Estimates, from a fitted model

Columns: ML-estimated C_11 [gigapascals]; ML-estimated bulk modulus [gigapascals]; ML-estimated melting point [kelvin]; ML-estimated average atomic volume [Å³]; ML-estimated highest zone-center phonon frequency [cm⁻¹]
Co0.94Ta0.06 250 190 1577 11.52 300
RhGa6 140 90 727 16.85 270
CoSr3As2O9 140 90 1676 13.69 870
Eu0.8Ba0.2 19 11 1054 50.3 94
NbFeRh2 310 240 1832 14.22 230
CaNaF3 120 57 1274 13.81 420
La4Si3 90 57 1605 28.3 290
MnGeSeO6 210 79 1065 12.02 830
F 6.3 4.0 78.0 15.15 1100
Zr0.96La0.04 130 90 1817 23.8 190
Ba3CaF8 110 62 1494 17.66 340
ordered Cs0.5Rb0.5Br 33 14 889 40.7 90
Al0.6Ga0.4 110 70 565 17.67 310
CuClF 61 28 716 16.46 520
SrBrCl 62 35 1027 28.6 200
VTiSi 210 150 2216 14.50 420
Ca2.99Mg0.01Fe1.91Al0.09Si3O12 290 160 1807 10.94 960
InLiK2I6 20 13 626 39.5 230
TaZrEr2N5 350 190 2469 12.85 800
Tl3Gd2PSe3S3 65 38 1147 26.4 400
Sr0.475Ca0.025La0.47Y0.03FeO3 260 150 1750 11.87 650
tetragonal BiBaF [P4/nmm, no. 129] 70 42 1232 28.4 240
Bi2Sr3O6 100 59 1534 17.66 570
TaLiTe3 44 30 1173 26.7 270
cubic Pd2FeAl [Fm-3m, no. 225] 170 160 1554 14.15 270
AlAsS4 39 19 926 24.1 480
Ca0.8Mg0.2HF 120 60 1290 12.40 1100
Ni0.92Cu0.08 280 180 1605 10.95 300
Mo3Ge7 [Im-3m] 300 160 1668 15.50 290
F0.61Ni1.39 200 150 1361 10.59 380
Mg0.9Pb0.1 63 36 811 23.6 270
Ta0.88Zr0.12 240 180 2842 18.68 190